* Sc3Nb2Mo (P21/m), (102) surface: ML-r2SCAN work function 3.47 eV
* amorphous Ge–Sn–O (21.7 at.% Ge, 11.7 at.% Sn and 66.7 at.% O): ML-r2SCAN (remark: a learned potential made the glass) static k value 9.1
* Au (gold) (Fm-3m, no. 225), isolated Cu solute atom: ML-r2SCAN solution energy referenced to the solute's elemental chemical potential 0.02 eV
* La3N2 (R-3m), (10-11) surface: ML-RPBE E_ads of OH (RPBE) -2.33 eV